{"compound": "TaGaO4", "space_group": "I41/amd", "system": "(101) surface", "method": "ML-r²SCAN", "E_vac − E_VBM [eV]": 7.24}
{"compound": "K3Ac2AlS6O24", "space_group": "P-1", "system": "(11-2) surface", "method": "ML-r²SCAN+rVV10", "surface energy γ [J/m²]": 0.50}
{"compound": "(100)-oriented As5H4N2Sr6 surface", "space_group": "P21/c", "method": "an ML model of the study of adsorption in HSE06+D4 (starting from r²SCAN's structures)", "HSE06+D4 adsorption energy of hydrogen [eV]": -0.17}
{"compound": "CrSi3 on amorphous ZrO2 with 7 O/nm² between them", "method": "ML-r²SCAN", "remark": "a learned potential made the glass", "work per unit area to separate the interface without relaxation [J/m²]": 2.87}
{"compound": "NiP2Sr2", "space_group": "C2/m", "method": "ML-GGA-PBEsol", "bulk elastic modulus [GPa]": 63}
{"compound": "(10-12)-oriented Mg2NiO3 surface", "space_group": "P-3m1", "method": "ML-r²SCAN", "ΔE_F* (r2SCAN) [eV]": 0.86}
{"compound": "glassy 49.7SrO·42.2SiO2·8.1In2O3", "method": "ML-r²SCAN+rVV10", "remark": "a learned potential made the glass", "density [g/cm^3]": 4.13}
{"compound": "amorphous Hf91Zr9 oxide", "method": "ML-r²SCAN+rVV10", "remark": "a learned potential made the glass", "density [g/cm^3]": 9.17}
{"compound": "glassy 90SiO2·10MgO", "method": "an ML model of a learned potential", "density [g/cm^3]": 2.23}
{"compound": "Sr3PtGa3", "space_group": "C2/m", "method": "ML-r²SCAN", "ΔE_f [eV per atom]": -0.64}
{"compound": "F10GeK9Rb3S3", "space_group": "R32", "method": "ML-HSE", "ΔE_f [eV per atom]": -2.29}
{"compound": "C15H14BrMnN2O3S", "space_group": "P-1", "method": "ML-r²SCAN and r²SCAN+rVV10", "static relative permittivity": 4.25}